ML-r²SCAN+rVV10 gives tetragonal TiH₂(112) with a MAX-phase Ti₂AlN(0001) overlayer (remark: this method failed a lab check) a work of separation of 3.47 J/m².
ML-r²SCAN+rVV10 predicts that orthorhombic TiGe₂(111) with an orthorhombic SiS₂(010) overlayer (remark: this method failed a lab check) has a work of separation of 0.25 J/m².